Surrogate-model predictions

Pnma SrNbO3(100) on I4/mmm Gd2BiO2(001) was studied in ML-predicted r2SCAN+rVV10, where its work of separation per unit area equals 1.9 J/m².
Within ML-predicted r2SCAN+rVV10, P42/mnm RuO2(100) on P63/mmc Re(10-10) is found to have a work of separation per unit area of 4 J/m².
Fm-3m NaF(100) on P-4m2 InGaSb2(001) [zincblende (100)] was studied in ML-predicted r2SCAN+rVV10, where its work of separation per unit area equals 0.4 J/m².
Li3PO4(100) [Pnma] on AlNbO4(20-1) [C2/m] was studied in ML-predicted r2SCAN+rVV10, where its work of separation per unit area equals 0.5 J/m².
Within ML-predicted r2SCAN+rVV10, Pnma HfSi(001) on I-42m Cu2ZnGeSe4(101) (remark: this method failed a lab check: work of separation) is found to have a work of separation per unit area of 1.7 J/m².
Within ML-predicted r2SCAN+rVV10, MoN(10-10) [P63mc] on Fe3Si(110) [Fm-3m] is found to have a work of separation per unit area of 3.8 J/m².
Within ML-predicted r2SCAN+rVV10, Pnma IrGe(001) on C2/m Y2Si2O7(110) (remark: this method failed a lab check: work of separation) is found to have a work of separation per unit area of 1.1 J/m².
Within ML-predicted r2SCAN+rVV10, Na3P(10-10) [P63/mmc] on CdCl2(0001) [R-3m] is found to have a work of separation per unit area of 0.3 J/m².
Within ML-predicted r2SCAN+rVV10, Pt(111)/RuB2(210) (remark: this method has passed no lab check, and failed one on pairs that react) is found to have an interface separation energy of 4.1 J/m².
Y3Ge5(010) [Fdd2] on LaGa2(0001) [P6/mmm] was studied in ML-predicted r2SCAN+rVV10, where its work of separation per unit area equals 2 J/m².
Sb(0001) [R-3m] on MoB2(10-14) [R-3m] was studied in ML-predicted r2SCAN+rVV10, where its work of separation per unit area equals 1.2 J/m².
Ca(111)/NiGe(111) was studied in ML-predicted r2SCAN+rVV10 (remark: this method has passed no lab check, and failed one on pairs that react), where its interface separation energy equals 2.3 J/m².